| Crystal | Space group | Case | Functional | Remark | Result |
|---|---|---|---|---|---|
| Al1 Ca1 Cu1 | P-62m | - | ML-DFT (r2SCAN) | - | atomic volume 19.7 Å3/atom |
| HgCdSe (62.5% Hg)–In0.5625Al0.4375As0.5Sb0.5 heterointerface grown on Al0.0625Ga0.9375Sb(001) | - | - | ML-HSE06+SOC | - | predicted band gap of Hg0.625Cd0.375Se 0.262 eV |
| Br1 Pt1 Sr2 | R3m | - | ML-r²SCAN+rVV10 | - | Debye temperature 172 K |
| K1 O4 Ru1 Tl1 | P-1 | - | ML-hybrid DFT (HSE06) | - | refractive index n 2.03 |
| Bi1 In1 O8 Ta1 V1 | P1 | - | ML-DFT (r2SCAN) | - | hole polaron coupling constant (Froehlich alpha) 4.1 |
| Cr1 Ga6 Ni1 | P4/mmm | - | ML-DFT (r2SCAN) | - | TCW 403 K |
| Ca2 Mg1 Pt4 Sn3 | P-4m2 | - | ML-DFT (r2SCAN) | - | solar absorptance of an opaque sample 34.8 % |
| Fr1 N1 O2 | P3_121 | - | ML-hybrid DFT (HSE06) | - | predicted energy gap including spin-orbit interaction 4.25 eV |
| AgCoO2(0001) deposited on WSe2(0001), coincidence cell 2 | - | - | ML-r²SCAN+rVV10 with HSE06 band edges | - | conduction band lineup (AgCoO2 measured from WSe2) 1.15 eV |
| Ge1 Sn2(001) | Fddd | - | ML-DFT (r2SCAN) | - | isotropic surface stress f (tensile positive) 0.60 N/m |
| Ge1 O8 P2 Sr1 | P2_1/c | - | ML-DFT (r2SCAN) | - | atomic volume 12.1 Å3/atom |
| ordered In0.5Al0.5P | I-42d | P on the Al site, growth conditions most conducive to defect formation | ML-r²SCAN with HSE06 band edges | further charges may be stable | energy of formation for net charge +2 with the electron chemical potential at the VBM -0.60 eV |